Neural-network predictions for real and hypothetical materials (not calculations):

formula  space group  case  method  surface formation energy [J/m2]
AsO2  Pna21, No. 33  (100) surface plane  ML-r2SCAN+rVV10  0.66
V2ReRu  Fm-3m  (111) surface  ML-DFT (r2SCAN)  3.34
Ag3SnP7  P21/m, No. 11  (100) surface plane  ML-DFT (r2SCAN)  0.59
Cd10TcTe2S3  R-3m, No. 166  (0001) surface plane  ML-r2SCAN+D4  0.34
InAsTe  Pnma, No. 62  (100) surface plane  ML-DFT (r2SCAN)  0.10
Th2Mg4SiC3  I4/mmm  (001) surface  ML-DFT (r2SCAN)  1.06
Ra3O2Te  Cmcm, No. 63  (110) surface plane  ML-DFT (r2SCAN)  0.40
LiBeSc5Ta2N8  P2/m, No. 10  (001) surface plane  ML-DFT (r2SCAN)  1.11
Au3Ag7  C2/m, No. 12  (11-2) surface plane  ML-DFT (r2SCAN)  0.93
CuMn2GaSe4  I-42m, No. 121  (001) surface plane  ML-DFT (r2SCAN)  0.63
Na2PdCr2O8  P-1  (221) surface  ML-DFT (r2SCAN)  0.36
Hf5O2N  C2/c  (100) surface  ML-DFT (r2SCAN)  1.94
YRhTiO5  Pbam, No. 55  (010) surface plane  ML-DFT (r2SCAN)  1.54
FeTi  Cmcm, No. 63  (131) surface plane  ML-DFT (r2SCAN)  2.20
NiZn8  P-3m1, No. 164  (02-21) surface plane  ML-DFT (r2SCAN)  1.02
ZrCuC  P63mc, No. 186  (10-12) surface plane  ML-DFT (r2SCAN)  1.95